# A fitted model's guesses (not calculations)

formula	method	remark	static relative permittivity
amorphous Al68Ta17B8Si7 oxide	ML-r2SCAN	a learned potential made the glass	9
a-Ta17.5Nb7Ti4.7O70.8	ML-r2SCAN	a learned potential made the glass	21
amorphous germanium-silicon-arsenic-sulfur (16 at.% Ge, 32 at.% Si, 34 at.% As and 18 at.% S)	ML-r2SCAN	a learned potential made the glass	14
a-Al17.6Nb10.1La8.3O64	ML-r2SCAN	a learned potential made the glass	16
amorphous C72Mg28 oxide	ML-r2SCAN	a learned potential made the glass	5.6
amorphous Zn oxynitride with 67% N	ML-r2SCAN	a learned potential made the glass	15
amorphous germanium-antimony-tellurium-selenium (20 at.% Ge, 22 at.% Sb, 48 at.% Te and 10 at.% Se)	ML-r2SCAN	a learned potential made the glass	36
amorphous P54Na46 oxide	ML-r2SCAN	a learned potential made the glass	5.9
a-Ge22.1Al10B3.6O64.4	ML-r2SCAN	a learned potential made the glass	6.5
a-In34.7Sn2.8Al2O60.6	ML-r2SCAN	a learned potential made the glass	16
a-P23.1Ga7.7O69.2	ML-r2SCAN	a learned potential made the glass	5.2
a-Bi25.4Ta10.4O64.2	ML-r2SCAN	a learned potential made the glass	27
a-Ta20.9Bi10.8O68.4	ML-r2SCAN	a learned potential made the glass	23
a-Si21.1Ga14.7O64.2	ML-r2SCAN	a learned potential made the glass	5.9
amorphous Zr89Ti7Al4 oxide	ML-r2SCAN	a learned potential made the glass	24
a-Ti24.3Al7In3.9O64.9	ML-r2SCAN	a learned potential made the glass	24
amorphous germanium-tellurium-sulfur (52 at.% Ge, 44 at.% Te and 4 at.% S)	ML-r2SCAN	a learned potential made the glass	31
a-Ti30.2Bi3.7O66	ML-r2SCAN	a learned potential made the glass	33
a-Zr30.7Y4.2Al3O41.6N20.5	ML-r2SCAN	a learned potential made the glass	26
a-Ga25.3Al9.3Nb4.3O58N3.1	ML-r2SCAN	a learned potential made the glass	12
amorphous P51Ta49 oxide	ML-r2SCAN	a learned potential made the glass	11
amorphous Sb27Ag17Ge8S48	ML-r2SCAN	a learned potential made the glass	19
amorphous vanadium-silicon-tellurium-selenium (9 at.% V, 27 at.% Si, 22 at.% Te and 42 at.% Se)	ML-r2SCAN	a learned potential made the glass	8
a-Lu23Ge14.1O62.8	ML-r2SCAN	a learned potential made the glass	13